A fitted model's guesses for known or invented materials:

compound & theory & remark & work of separation (WoS) [J/m²] \\
\hline
Ag(111) on Ga2O3(010) (β-gallia structure) & ML-r2SCAN+rVV10 & this method failed a lab check & 1.25 \\
Os (0001) in contact with TaB (111) (CrB structure) & ML-r2SCAN+rVV10 & this method failed a lab check & 5.47 \\
Pd (111) in contact with K-terminated KMgF3 (001) (cubic perovskite structure) & ML-r2SCAN+rVV10 & this method failed a lab check & 0.42 \\
V(110) on Hf-ended SrHfO3(101) (orthorhombic perovskite structure) & ML-r2SCAN+rVV10 & this method failed a lab check & 2.10 \\
Cu (001) in contact with O-terminated PdCoO2 (0001) (delafossite structure) & ML-r2SCAN+rVV10 & this method failed a lab check & 2.95 \\
In (101) in contact with ZnTiO3 (0001) (ilmenite structure) & ML-r2SCAN+rVV10 & this method failed a lab check & 0.82 \\
Ag(111) on NbN(001) (rock salt structure) & ML-r2SCAN+rVV10 & this method failed a lab check & 1.58 \\
In (101) in contact with HfN (110) (rock salt structure) & ML-r2SCAN+rVV10 & this method failed a lab check & 2.25 \\
Pt(111) on Y2Si2O7(111) (thortveitite structure) & ML-r2SCAN+rVV10 & this method failed a lab check & 0.98 \\
Hf(0001) on SiC(110) (zinc blende structure) & ML-r2SCAN+rVV10 & this method failed a lab check & 4.19 \\
Rh (111) in contact with Nb-terminated Nb2AlC (0001) (211 MAX structure) & ML-r2SCAN+rVV10 & this method failed a lab check & 6.14 \\
Y (0001) in contact with CeO2 (111) (fluorite structure) & ML-r2SCAN+rVV10 & this method failed a lab check & 2.97 \\
NiAl(110) on MgCO3(10−14) (calcite structure) & ML-r2SCAN+rVV10 & this method failed a lab check & 0.41 \\
Na (110) in contact with BeO (11−20) (wurtzite structure) & ML-r2SCAN+rVV10 & this method failed a lab check & 0.29 \\
Sb (0001) in contact with ZrO2 (210) (polar orthorhombic hafnia structure) & ML-r2SCAN+rVV10 & this method failed a lab check & 0.47 \\
Cu(001) on Na2O(111) (antifluorite structure) & ML-r2SCAN+rVV10 & this method failed a lab check & 0.54 \\
Mg (0001) in contact with MoN (10−10) (δ-MoN structure) & ML-r2SCAN+rVV10 & this method failed a lab check & 1.95 \\
Ni (001) in contact with W2B (101) (CuAl2 structure) & ML-r2SCAN+rVV10 & this method failed a lab check & 5.21 \\
Sc (0001) in contact with PbWO4 (101) (scheelite structure) & ML-r2SCAN+rVV10 & this method failed a lab check & 2.66 \\
Pd (111) in contact with MgF2 (101) (rutile structure) & ML-r2SCAN+rVV10 & this method failed a lab check & 0.59 \\
Cu(111) on YVO4(100) (zircon structure) & ML-r2SCAN+rVV10 & this method failed a lab check & 0.71 \\
Cr (110) in contact with Si-terminated Mo5Si3 (110) (W5Si3 structure) & ML-r2SCAN+rVV10 & this method failed a lab check & 3.98 \\
Ga (010) in contact with LiF (001) (rock salt structure) & ML-r2SCAN+rVV10 & this method failed a lab check & 0.20 \\
CoAl (110) in contact with RuSi (110) (caesium chloride structure) & ML-r2SCAN+rVV10 & this method failed a lab check & 3.85 \\
Re (0001) in contact with Al-terminated Ti2AlN (0001) (211 MAX structure) & ML-r2SCAN+rVV10 & this method failed a lab check & 4.34 \\
Pd (001) in contact with Sn-terminated Zr2SnC (0001) (211 MAX structure) & ML-r2SCAN+rVV10 & this method failed a lab check & 3.98 \\
Fe (110) in contact with Li2CO3 (001) (zabuyelite structure) & ML-r2SCAN+rVV10 & this method failed a lab check & 0.48 \\
In (101) in contact with Ti2N (111) (anti-rutile structure) & ML-r2SCAN+rVV10 & this method failed a lab check & 1.85 \\
In (101) in contact with ThO2 (111) (fluorite structure) & ML-r2SCAN+rVV10 & this method failed a lab check & 0.57 \\
Pb (111) in contact with LaInO3 (010) (orthorhombic perovskite structure) & ML-r2SCAN+rVV10 & this method failed a lab check & 1.65 \\
Pd (111) in contact with Re-terminated ReB2 (0001) (rhenium diboride structure) & ML-r2SCAN+rVV10 & this method failed a lab check & 5.00 \\
TiN (001) in contact with Si3N4 (0001) (β-silicon nitride structure) & ML-r2SCAN+rVV10 & this method failed a lab check & 1.84 \\